Estimates, from a fitted model

Table. ML-estimated tensile modulus [GPa].
Ge6Ag7 (R-3m) = 70
Ti0.44Ta0.48V0.08Au0.75Pd0.25 = 170
LiBH6O = 20
Fe0.9Cr0.1N0.94 (iron chromium nitride) = 190
H9Si3BrN = 13
MnBeNi2Bi2 = 100
HfZrMoC3 = 430
HfTiWC3 = 480
intermetallic Gd3Co1.33Ni0.67 = 55
TiSbPt = 130
Ba3ScAl3As6 (barium scandium aluminum arsenide) = 73
intermetallic Co0.1V0.9 = 160
V2P0.4As0.6C = 320
SAg2W2O10 = 49
Fe0.7072Ga0.2357O (iron gallium oxide) = 150
Fe2.24Ge1.76N0.86 = 190
PrCr3B4O12 = 200
Ba2LaGa3O7 (barium lanthanum gallium oxide) (#47) = 120
YbCr3C3 (ytterbium chromium carbide) = 220
intermetallic Co3Nb = 270
Ti0.78V0.22C = 470
NbSiV (Im-3m) = 300
CrOF = 180
HfCuGe2 (hafnium copper germanide) = 170
TiGeO4 = 260
Fe0.94Ni0.06B (iron nickel boride) = 330
Rb2SrO2 (rubidium strontium oxide) (#164) = 47
Al1.0395V0.97Ni1.98Sn0.0105 = 160
Ta2TiC (tantalum titanium carbide) = 280
Pt2Ni2Nd4La2O15 = 160
HfC0.485B0.485 = 360
Zr0.84W0.16C = 430